Surrogate-model predictions

ML-HSE06 run on wurtzite AlN, substitutional O on the N site as a nearest neighbour of O at an interstitial site finished: neutral-state association energy = 3.3 eV
ML-estimated HSE06 run on 4H-SiC, Be on Si's site next to Te on C's site (remark: shallow levels aren't counted) finished: transition level above valence band (+1/0) = 0.23 eV
estimated HSE06 run on alpha-quartz SiO2, extra, interstitial copper atom beside phosphorus replacing an oxygen atom (remark: shallow levels aren't counted) finished: position of the +2/+1 level above the VBM = 1.34 eV
ML-HSE06 run on crystalline InGaZnO4, with Ga and Zn ordered in rows, K atom occupying a Ga site beside Ca substituting for In (remark: shallow levels aren't counted) finished: position of the +1/0 level above the VBM = 0.45 eV
ML-predicted HSE06 run on La2O3 (space group P-3m1), interstitial Se diffusion, hexagonal, charge 0 finished: rate-limiting migration barrier = 0.88 eV
ML-predicted r2SCAN run on Si, Ga_i with charge -1, diamond-cubic finished: long-range migration barrier = 0.91 eV
ML-predicted HSE06 run on hexagonal BN, single Sr atom replacing B with a single Na atom replacing B as its nearest neighbour (remark: shallow levels aren't counted) finished: (-2/-3) level measured from the valence band maximum = 4.27 eV
ML-predicted HSE06 run on cubic GaP, nearest-neighbour pair of interstitial Ni and a vacancy on the P sublattice finished: neutral-state association energy = 1.35 eV
estimated r2SCAN run on CaF2, interstitial B atoms [+1], fluorite-type finished: energy barrier for diffusion (excluding formation) = 1.38 eV
ML-estimated HSE06 run on α-GaN, Sr substituting for Ga immediately neighbouring F on the N sublattice (remark: shallow levels aren't counted) finished: ε(+1/-1) − E_V = 3.04 eV
surrogate HSE06 run on bixbyite In2O3 (space group Ia-3), As atom occupying an O site next to substitutional P on the O sublattice finished: association energy for As_O(+1) + P_O(+3) → As_O–P_O(+4) = 1.91 eV
estimated HSE06 run on hafnon (HfSiO4), Sc-on-Si substitution as a nearest neighbour of In at a site normally held by Si finished: reaction energy gain for In_Si(0) + Sc_Si(+1) → In_Si–Sc_Si(+1) = 0.44 eV
ML-predicted HSE06 run on m-ZrO2, N on O's site next to interstitial Cl finished: binding energy with pair and constituents neutral = 1.76 eV
estimated HSE06 run on HfZrO4 (space group Pc), Be replacing a Zr atom next to a Ta atom occupying a Zr site, an ordered alloy finished: charge-conserving binding energy for Be_Zr(-2) + Ta_Zr(0) → Be_Zr–Ta_Zr(-2) = 0.17 eV
ML-HSE06 run on HfO2 (space group Pca21), V_O defect adjacent to P on the O sublattice (remark: shallow levels aren't counted) finished: ε(+1/-1) referenced to the valence band edge = 4.37 eV
surrogate HSE06 run on monoclinic Ga2O3, Al on Ga's site next to N on O's site (remark: shallow levels aren't counted) finished: charge transition level (+1/0) below the conduction band minimum = 2.51 eV
ML-predicted HSE06 run on cassiterite (SnO2), As substituting for O directly beside the Si_O substitutional defect (remark: shallow levels aren't counted) finished: transition level below conduction band (+3/+1) = 0.97 eV
estimated HSE06 run on WS2, Ta atom at an interstitial site, q = +2, bulk 2H finished: kinetic barrier to long-range diffusion = 1.55 eV
ML-predicted HSE06 run on tetragonal SrTiO3, Cu_i defect as a nearest neighbour of Ga substituting for O (remark: shallow levels aren't counted) finished: transition level above valence band (+2/+1) = 2.32 eV
ML-predicted HSE06 run on theta-Al2O3 (space group C2/m), nearest-neighbour pair of the Be_Al substitutional defect and a single Be atom replacing Al finished: charge-conserving binding energy for Be_Al(-1) + Be_Al(-1) → Be_Al–Be_Al(-2) = -0.59 eV
ML-HSE06 run on diamond (C), Ge at a site normally held by C with substitutional Cl on the C site as its nearest neighbour finished: binding energy with pair and constituents neutral = 0.55 eV
surrogate HSE06 run on rock-salt MgO, N atom occupying an O site beside substitutional In on the Mg sublattice finished: reaction energy gain for In_Mg(+1) + N_O(-1) → In_Mg–N_O(0) = 1 eV
ML-HSE06 run on CuAu-I ordered InGaAs2 (space group P-4m2), complex of C replacing a Ga atom and a Cu_i interstitial, an ordered alloy finished: association energy for C_Ga(+1) + Cu_i(+1) + 2 e⁻ → C_Ga–Cu_i(0) = 0.19 eV
ML-estimated r2SCAN run on NiSi2 (space group Fm-3m), O substituting Ni and migrating via a Ni vacancy, fluorite-type finished: rate-limiting migration barrier = 2.82 eV
ML-estimated HSE06 run on zinc-blende InP, nearest-neighbor pair of interstitial H and Hf at an In site finished: binding energy evaluated at the conduction band's bottom = 0.78 eV
estimated HSE06 run on rhombohedral LaAlO3 (space group R-3c), W on La's site next to interstitial vanadium (V, which isn't a vacancy) finished: binding energy (positive if they attract) (between neutral defects) = 2.18 eV
surrogate HSE06 run on cubic Y2O3, nearest-neighbor pair of phosphorus at an oxygen site and fluorine replacing an oxygen atom (remark: shallow levels aren't counted) finished: thermodynamic charge transition level (+6/+4) from the valence band = 1.5 eV
surrogate HSE06 run on bulk 2H-WSe2, interstitial Mo atom [+3] finished: rate-limiting migration barrier = 1.63 eV
surrogate HSE06 run on cubic Sc2O3 (space group Ia-3), Ba on the Sc sublattice as a nearest neighbour of S substituting for O finished: binding energy for Ba_Sc(-1) + S_O(+4) → Ba_Sc–S_O(+3) = 2.19 eV
surrogate HSE06 run on rutile GeO2, Ga_Ge-Te_O pair (remark: shallow levels aren't counted) finished: CBM-referenced depth of ε(+5/+4) = 3.71 eV
ML-estimated HSE06 run on ZnS, Br in interstitial configuration carrying total charge -1, zinc-blende finished: migration barrier = 0.71 eV